These calculated values have been blurred a little, so none is exact

Task: estimate the approximate DFT-HSE06 result for Al on Zr's site next to Sc on Zr's site in monoclinic ZrO2 (space group P21/c).
Answer: pair binding energy (Al(Zr)^{-} + Sc(Zr)^{-} -> (Al(Zr)–Sc(Zr))^{2-}, energy cost of separating the pair) -0.19 eV

Task: estimate the approximate DFT-HSE06 result for the Nb–Sb complex (Nb(Sn)–Sb(Sn)) in rutile tin dioxide (space group P42/mnm).
Answer: pair binding energy (Nb(Sn)^{+} + Sb(Sn)^{+} -> (Nb(Sn)–Sb(Sn))^{2+}, energy cost of separating the pair) -0.47 eV

Q: What does approximate DFT-HSE06 give for F on C's site next to Mg on Si's site in 4H-SiC (space group P63mc)?
A: The pair binding energy (Fermi level at the conduction band minimum, energy cost of separating the pair) is 2.58 eV.

Task: estimate the approximate DFT-HSE06 result for the Fe–F complex (Fe(Ga)–F(i)) in gallium nitride (GaN) (remark: Fe_Ga–F_i can rearrange into a lower defect).
Answer: ε(0/−) − Ev 0.72 eV

Task: estimate the approximate DFT-HSE06 result for the Be–vacancy complex (Be(Al)–Vac(Al)) in aluminum nitride (AlN) (remark: Be_Al–v_Al can rearrange into a lower defect; v_Al can rearrange into a lower defect).
Answer: pair binding energy (Fermi level in the middle of the gap, energy cost of separating the pair) -0.69 eV

Q: What does approximate DFT-HSE06 give for the Al–F complex (Al(Mg)–F(O)) in magnesium oxide (MgO)?
A: The pair binding energy (neutral pair from neutral constituents, energy cost of separating the pair) is 0.45 eV.

Q: What does approximate DFT-HSE06 give for the Se–Zn complex (Se(Si)–Zn(Si)) in silicon (Si)?
A: The pair binding energy (Se(Si)^{+} + Zn(Si)^{-} -> (Se(Si)–Zn(Si))^{0}, energy cost of separating the pair) is 2.41 eV.

Q: What does approximate DFT-HSE06 give for interstitial Ta (Ta(i)) diffusion in monoclinic hafnia (q = +2, unpaired electrons: 1)?
A: The migration energy barrier along the [1 0 1] direction is 2.8 eV.

Q: What does approximate DFT-HSE06 give for B on Ga's site next to a vacancy of As in zinc-blende GaAs (space group F-43m) (remark: B_Ga–v_As can rearrange into a lower defect; v_As can rearrange into a lower defect)?
A: The pair binding energy (Fermi level at the valence band maximum, energy cost of separating the pair) is 0.68 eV.

Task: estimate the approximate DFT-HSE06 result for Hf on La's site in hexagonal La2O3 (space group P-3m1).
Answer: ε(+/−) − Ev 4.7 eV

Task: estimate the approximate DFT-r2SCAN result for vacancy-assisted diffusion of substitutional Al on Ta sites in rock salt tantalum carbide (remark: The lowest form has the vacancy as far from the guest as the definition allows, so they may repel, and be kept together only by the definition).
Answer: 3D migration barrier 5.09 eV

Task: estimate the approximate DFT-HSE06 result for C on Si's site next to Hf on Si's site in alpha-quartz SiO2 (space group P3221) (remark: C_Si–Hf_Si can rearrange into a lower defect).
Answer: pair binding energy (Fermi level in the middle of the gap, energy cost of separating the pair) 0.67 eV